{"formula": "Ca3NbAs3O", "sg": "Pnma", "xc": "ML-r2SCAN+rVV10", "Poisson ratio (ν)": 0.29}
{"formula": "ScZn₃Cr₃Si₃", "sg": "Amm2", "xc": "ML-DFT-r2SCAN", "largest atom-resolved magnetic moment [μB]": 3.0}
{"formula": "Ga₂CuPd₃Bi₄", "sg": "P4̄m2", "xc": "ML-r2SCAN+rVV10", "density [g/cm³]": 10}
{"formula": "Na₃Cu₃P₂S₈", "sg": "P1", "xc": "ML-DFT-r2SCAN", "largest electromechanical coupling k_t² [%]": 1.9}
{"formula": "Ba3SrCa9Co2Bi3", "sg": "I-4", "xc": "ML-DFT-r2SCAN", "transverse wave speed c_T [km s⁻¹]": 1.9}
{"formula": "K₃CaNi₂F₉", "sg": "P3̄m1", "xc": "ML-r2SCAN+U", "energy difference from the first conduction band to the next with the same spin [eV]": 0.0}
{"formula": "NiHf₂", "sg": "Cmcm", "xc": "ML-DFT-r2SCAN", "interband ε_2 at 0.75 eV": 59}
{"formula": "Ir₄InGe₆", "sg": "I4̄2m", "xc": "ML-DFT-r2SCAN", "elastic stiffness constant C44 [GPa]": 66}
{"formula": "Al3InAu4", "sg": "R-3m", "xc": "ML-DFT-r2SCAN", "interband ε_2 at 2 eV": 22}
{"formula": "FrNbBr₆", "sg": "Cm", "xc": "ML-r2SCAN+rVV10", "estimated minimum direct band gap [eV]": 1.7}
{"formula": "VAlSi₂O₅Br", "sg": "R3̄m", "xc": "ML-r2SCAN+U", "E(lowest non-FM order) − E(FM) [meV per magnetic atom]": -18}
{"formula": "Sr₂Ga₂S₅(0 0 1)", "sg": "Pbca", "case": "from the bulk band edges", "xc": "ML-DFT-HSE06", "electron affinity (EA) [eV]": 2.4}
{"formula": "amorphous Sn34In30Zn24Ge12 oxide", "xc": "ML-r2SCAN with HSE06's shift", "remark": "a learned potential made the glass; this method failed a lab check", "refractive index at 633 nm": 2.05}
{"formula": "TaAs(101) [I4₁md] covered by Ga₂O₃(100) [C2/m]", "xc": "ML-r2SCAN+rVV10", "minimum distance across the interface d_min [Å]": 2.1}
{"formula": "GaP₄Ru₃Pt₇", "sg": "C2/m", "xc": "ML-DFT-r2SCAN", "interband ε_2 at 3 eV": 17}
{"formula": "Sr₂LaInTe₄", "sg": "P2/m", "xc": "ML-r2SCAN+rVV10", "κ_L,min [W/(m·K)]": 0.37}